ML-r2SCAN gives Co$_{6}$Ti$_{2}$B in Fm$\bar{3}$m, #225 an estimated band gap of 0.00 eV.

ML-DD-RSH-CAM predicts that a tin-on-indium substitution in AlIn$_{3}$N$_{4}$ in Cm, #8 (remark: further charges may be stable) has a transition level above valence band (+1/0) of 1.54 eV.